{"formula": "NaIn2AsS2", "sg": "#119", "xc": "ML-r2SCAN+rVV10", "elastic stiffness constant C44 [GPa]": 13.5}
{"formula": "CsRb2PaS4", "sg": "#12", "xc": "ML-r2SCAN+rVV10", "phonon cutoff frequency [1/cm]": 333}